Formula & Space group & Case & Theory & Remark & Result \\
\hline
a-SiO$_{2}$/a-HfO$_{2}$ heterostructure with a ternary oxide interlayer of 75 cation% Pm and 25 cation% U & - & - & ML-r²SCAN & a learned potential made the glass; this method failed a lab check; the HfO2 is largely crystalline & Vth change -0.37 V \\
La$_{2}$TaNbO$_{2}$N$_{4}$ & P1 & (001) surface & ML-r²SCAN & - & specific surface energy 1.5 J m⁻² \\
amorphous Hf0.7Ge0.3O2 on InGaP2 & - & - & ML-r2SCAN with hybrid band edges & a learned potential made the glass; this method failed a lab check & ΔE$_{c}$ (Hf$_{0.7}$Ge$_{0.3}$O$_{2}$ relative to InGaP$_{2}$) 1.8 eV \\
Ca$_{2}$Cu$_{4}$ZnGa$_{3}$ & P-4m2 & - & ML-r²SCAN & - & ħω_p 5.7 eV \\
YRh2 on GaN(0001) & - & - & ML-r²SCAN & - & specific interface energy γ$_{i}$ 1.0 J m⁻² \\
Ba$_{4}$Ra$_{6}$Sr$_{5}$O$_{15}$ & C2/c & - & ML-r²SCAN & - & bulk elastic modulus 73 GPa \\
Co2As2Pd4Au & C2/m & - & ML-r²SCAN & - & ħω_p 3.4 eV \\
Y$_{2}$Ni$_{4}$CuSb$_{3}$ & I-4m2 & - & ML-r²SCAN & - & estimated electronic band gap 0.0 eV \\
non-crystalline (ZnO)$_{0.741}$(MgO)$_{0.127}$(P$_{2}$O$_{5}$)$_{0.058}$(WO$_{3}$)$_{0.074}$ & - & - & ML-r2SCAN+rVV10 & a learned potential made the glass & Young's modulus of elasticity 85 GPa \\
amorphous Ge34Sb14Se42S10 & - & - & an ML model of a learned potential & - & density ρ 4.6 g/cm3 \\
Y$_{2}$SbRhO$_{10}$ & P-1 & - & ML-r²SCAN & - & high-frequency dielectric constant ε$_{∞}$ (r2SCAN) 6.2 \\
LaCoAl$_{3}$ & I4mm & - & ML-r²SCAN & without LO-TO splitting & ω$_{max}$(Γ) 321 cm⁻¹ \\
Al$_{2}$O$_{3}$ covered by Zr$_{3}$Y & - & - & ML-r²SCAN & a learned potential made the glass & unrelaxed interfacial separation energy per unit area 3.6 J m⁻² \\
Zn(10-10)/monolayer MoSe$_{2}$ junction & - & - & ML-r2SCAN+rVV10 with HSE06 band edges & this method failed a lab check & n-type barrier height 0.7 eV \\
Tl$_{2}$Y$_{2}$ZrSe$_{6}$ & C2/m & - & ML-r2SCAN+rVV10 & - & formation energy from the elements -1.6 eV/atom \\
non-crystalline Si$_{0.68}$Al$_{0.17}$B$_{0.15}$O$_{1.705}$N$_{0.09}$ & - & - & ML-r2SCAN+rVV10 & a learned potential made the glass & density ρ 2.3 g/cm3 \\
a-Ti$_{50}$Nb$_{32}$B$_{18}$ (at.%) & - & - & ML-r²SCAN & a learned potential made the glass & density ρ 6.0 g/cm3 \\
amorphous Si96Al4 oxide & - & - & ML-r2SCAN with HSE06's shift & a learned potential made the glass; this method failed a lab check & estimated Tauc gap energy E$_{T}$ 7.8 eV \\
Zn$_{2}$Ge$_{2}$As$_{3}$P & C2 & Pt replacing Ge ($\mathrm{Pt_{Ge}}$), at the chemical potential limit most favorable to the defect & ML-r2SCAN with HSE06 band edges & further charges may be stable & midgap formation energy 2.1 eV \\
Na$_{4}$Pt$_{3}$O$_{8}$ & R-3m & - & ML-HSE & - & estimated electronic band gap 2.8 eV \\
TiN(100) [Fm-3m]/BiS$_{2}$(110) [C2/m] contact & - & - & ML-r2SCAN+rVV10 with HSE06 band edges & this method failed a lab check & n-type barrier height 0.2 eV \\
amorphous Al47Hf43Ta10 oxide & - & - & ML-r2SCAN+rVV10 & a learned potential made the glass & ΔE$_{form}$ -3.4 eV/atom \\
Pt$_{3}$In/BAs(110) contact & - & - & ML-r²SCAN & - & specific interface energy γ$_{i}$ 0.8 J m⁻² \\
CsSrGdZrP$_{4}$O$_{15}$ & P2$_{1}$ & - & ML-r²SCAN & - & modulus of rigidity (G) 34 GPa \\
InP$_{6}$N$_{11}$ & C2/m & - & ML-HSE & - & estimated electronic band gap 3.6 eV \\
NiSi$_{2}$(110)/monolayer PbI$_{2}$ junction & - & - & ML-r2SCAN+rVV10 with HSE06 band edges & this method failed a lab check & n-type barrier height 0.3 eV \\
Sr$_{2}$SiO$_{4}$ & R3m & - & ML-r2SCAN0 & - & high-frequency relative permittivity 2.8 \\
I4/mmm TiAl3(101) on F-43m GaN(100) & - & - & ML-r2SCAN+rVV10 & this method failed a lab check & W$_{sep}$ 4.8 J m⁻² \\
Hf$_{2}$TeO$_{6}$ & P-31m & - & ML-r²SCAN & - & high-frequency dielectric constant ε$_{∞}$ (r2SCAN) 5.4 \\
Zn2TeS & Cm & F on S's site & ML-HSE & further charges may be stable & E(0/-1) - E$_{VBM}$ 1.5 eV \\
non-crystalline (La$_{2}$O$_{3}$)$_{0.329}$(SiO$_{2}$)$_{0.63}$(Sc$_{2}$O$_{3}$)$_{0.041}$ & - & - & ML-r²SCAN & a learned potential made the glass & energy of formation per atom -3.4 eV/atom \\
non-crystalline Si$_{0.58}$Ca$_{0.42}$O$_{1.11}$N$_{0.313}$ & - & - & ML-r2SCAN+rVV10 & a learned potential made the glass & ΔE$_{form}$ -2.8 eV/atom \\